Within ML-r2SCAN+SOC, monoclinic Na<sub>2</sub>ZnGeSe<sub>2</sub>S<sub>2</sub> (C2) is found to have a coefficient α of the SOC-induced valence-band spin splitting of 0.1533 eV Å.
Within ML-r2SCAN+SOC, orthorhombic LiAlN<sub>14</sub> (Imma) is found to have a coefficient α of the SOC-induced valence-band spin splitting of 0.0000 eV Å.
triclinic BaZn<sub>2</sub>SiS<sub>2</sub>O<sub>2</sub> (P-1) was studied in ML-r2SCAN+SOC, where its coefficient α of the SOC-induced valence-band spin splitting equals 0.0000 eV Å.
Li3Sc3As2P4S18 (R-3) was studied in ML-r2SCAN+SOC, where its coefficient α of the SOC-induced valence-band spin splitting equals 0.0000 eV Å.